# Output of a DFT surrogate for real and hypothetical materials

Si₂B₁₀C₃Se₂ (110) (P2, No. 3); ML-DFT-r2SCAN; ionization potential (IP) 5.08 eV
ordered K₂Mg₀.₅Zn₀.₅Sn (C2/m, No. 12); ML-DFT-HSE06; estimated bandgap energy 0.48 eV
ordered Ta₀.₅Nb₀.₅O₂F (R3m, No. 160); ML-DFT-r2SCAN; estimated bandgap energy 3.41 eV
PdCuAsO₄ (Cmcm, No. 63); ML-DFT-r2SCAN; estimated bandgap energy 0.06 eV